Q: What does ML-r2SCAN meta-GGA give for RhB$_{2}$C$_{6}$ (space group Cmmm, orthorhombic)?
A: The ΔE$_{f}$ is 0.1 eV per atom.

Task: estimate the ML-r2SCAN with hybrid band edges result for the Ga$_{0.7}$Nb$_{0.3}$O$_{1.8}$/4H-SiC interface (remark: a learned potential made the glass; this method failed a lab check).
Answer: conduction band discontinuity (Ga$_{0.7}$Nb$_{0.3}$O$_{1.8}$ relative to 4H-SiC) -0.1 eV